Formula & Symmetry & Functional & Longitudinal sound speed [km/s] \\
\hline
monoclinic BiCrF5 & C2/c & ML-r2SCAN+U & 3.81 \\
Sr4Al4Ga2Pd3Pt2 & Pm & ML-r2SCAN & 3.77 \\
tetragonal CuSc4V & I422 & ML-r2SCAN & 5.08 \\
hexagonal RhZn2Zr3 & P-6m2 & ML-r2SCAN & 4.75 \\